{"formula": "Cs2Zn2O3", "sg": "P21/c, no. 14", "xc": "ML-r2SCAN", "static dielectric constant": 12.5}
{"formula": "Li2NiO4", "sg": "Pnma, no. 62", "xc": "ML-r²SCAN+U and HSE06", "static dielectric constant": 11.1}